Surrogate-model predictions for real and hypothetical materials (not simulated directly)

Mg2SnS3 (Cc, No. 9) / ML-r2SCAN meta-GGA (remark: without LO-TO splitting) / highest-frequency Γ mode without LO–TO splitting: 346 1/cm
LaCrOSe2 (Pnma, No. 62) / ML-r2SCAN meta-GGA (remark: without LO-TO splitting) / highest-frequency Γ mode without LO–TO splitting: 521 1/cm
Mg3TeSe2 (C2/c, No. 15) / ML-r²SCAN+rVV10 (remark: without LO-TO splitting) / highest-frequency Γ mode without LO–TO splitting: 284 1/cm
KSn2(PO4)3 (R-3c, No. 167) / ML-r2SCAN meta-GGA (remark: without LO-TO splitting) / highest-frequency Γ mode without LO–TO splitting: 1236 1/cm
La3AlC (Pm-3m, No. 221) / ML-r2SCAN meta-GGA (remark: without LO-TO splitting) / highest-frequency Γ mode without LO–TO splitting: 243 1/cm
Pb2BeO2Cl2 (C2/m) / ML-r²SCAN+rVV10 (remark: without LO-TO splitting) / highest-frequency Γ mode without LO–TO splitting: 986 1/cm
BaCaYTaO6 (P2_1, No. 4) / ML-HSE06 hybrid DFT (remark: without LO-TO splitting) / highest-frequency Γ mode without LO–TO splitting: 823 1/cm
ordered Ba0.125Sr0.875PdF4 (R-3m, No. 166) / ML-r2SCAN meta-GGA (remark: without LO-TO splitting) / highest-frequency Γ mode without LO–TO splitting: 512 1/cm
Hg2UO4 (C2/c, No. 15) / ML-r²SCANh (remark: without LO-TO splitting) / highest-frequency Γ mode without LO–TO splitting: 758 1/cm
Na3ScCl6 (P-31c, No. 163) / ML-r²SCAN+rVV10 (remark: without LO-TO splitting) / highest-frequency Γ mode without LO–TO splitting: 329 1/cm
CsNaThO3 (P2_1/m, No. 11) / ML-r2SCAN meta-GGA (remark: without LO-TO splitting) / highest-frequency Γ mode without LO–TO splitting: 572 1/cm
SeSiS3 (P-31m) / ML-r²SCAN+rVV10 (remark: without LO-TO splitting) / highest-frequency Γ mode without LO–TO splitting: 600 1/cm
Y2FeLuO6 (P21/c) / ML-r²SCAN+U (remark: without LO-TO splitting) / highest-frequency Γ mode without LO–TO splitting: 649 1/cm
Ba2CuIrO6 (P-1, No. 2) / ML-r²SCAN+U (remark: without LO-TO splitting) / highest-frequency Γ mode without LO–TO splitting: 731 1/cm
magnesium bromide (MgBr2) (P-3m1, No. 164) / ML-r²SCAN+U+rVV10 (remark: without LO-TO splitting) / highest-frequency Γ mode without LO–TO splitting: 305 1/cm
ZnYPS (R3m, No. 160) / ML-r2SCAN meta-GGA (remark: without LO-TO splitting) / highest-frequency Γ mode without LO–TO splitting: 349 1/cm
Al2CrS4 (P-1, No. 2) / ML-r2SCAN meta-GGA (remark: without LO-TO splitting) / highest-frequency Γ mode without LO–TO splitting: 439 1/cm
ScGeTe3 (C2/m, No. 12) / ML-r²SCAN+rVV10 (remark: without LO-TO splitting) / highest-frequency Γ mode without LO–TO splitting: 268 1/cm
LiNp15MnTe14 (P3, No. 143) / ML-r2SCAN meta-GGA (remark: without LO-TO splitting) / highest-frequency Γ mode without LO–TO splitting: 183 1/cm
Ca2GaO2(BO3) (Pbam, No. 55) / ML-r2SCAN meta-GGA (remark: without LO-TO splitting) / highest-frequency Γ mode without LO–TO splitting: 1370 1/cm
ScMoN3 (Ama2, No. 40) / ML-r2SCAN meta-GGA (remark: without LO-TO splitting) / highest-frequency Γ mode without LO–TO splitting: 947 1/cm
TiSn2Sb8O16 (P2_1, No. 4) / ML-r2SCAN meta-GGA (remark: without LO-TO splitting) / highest-frequency Γ mode without LO–TO splitting: 788 1/cm
NaBa4In2B8O18I3 (P4_2nm, No. 102) / ML-r2SCAN meta-GGA (remark: without LO-TO splitting) / highest-frequency Γ mode without LO–TO splitting: 1496 1/cm
NiPt3Ga (Cmcm, No. 63) / ML-r2SCAN meta-GGA (remark: without LO-TO splitting) / highest-frequency Γ mode without LO–TO splitting: 242 1/cm
Nb3BiMg2O6 (C2/m, No. 12) / ML-r2SCAN meta-GGA (remark: without LO-TO splitting) / highest-frequency Γ mode without LO–TO splitting: 638 1/cm
Mg2(CN2)Br2 (P-3m1, No. 164) / ML-r2SCAN meta-GGA (remark: without LO-TO splitting) / highest-frequency Γ mode without LO–TO splitting: 2229 1/cm
ordered LiGa3Te2.5S2.5 (P2_13, No. 198) / ML-r²SCAN+rVV10 (remark: without LO-TO splitting) / highest-frequency Γ mode without LO–TO splitting: 410 1/cm
Sc2ZrTaN5 (Cmcm, No. 63) / ML-r2SCAN meta-GGA (remark: without LO-TO splitting) / highest-frequency Γ mode without LO–TO splitting: 778 1/cm
zinc metasilicate (ZnSiO3) (R-3, No. 148) / ML-r²SCANh (remark: without LO-TO splitting) / highest-frequency Γ mode without LO–TO splitting: 809 1/cm
Ni3SeO6 (R3) / ML-r2SCAN meta-GGA (remark: without LO-TO splitting) / highest-frequency Γ mode without LO–TO splitting: 680 1/cm
CaCrP2O7 (Fmm2, No. 42) / ML-r²SCAN+U (remark: without LO-TO splitting) / highest-frequency Γ mode without LO–TO splitting: 1187 1/cm
Zn9Hg3Te14S4 (I-42m, No. 121) / ML-r²SCAN+rVV10 (remark: without LO-TO splitting) / highest-frequency Γ mode without LO–TO splitting: 312 1/cm